Surrogate-model predictions

Pm-3m LuPd(100) on Fm-3m PtSn2(110) / estimated r2SCAN+rVV10 / work of separation: 2.6 J/m²
YGe(111) (Cmcm) deposited on beryllium(0001) (P63/mmc) / estimated r2SCAN+rVV10 / work of separation: 2.1 J/m²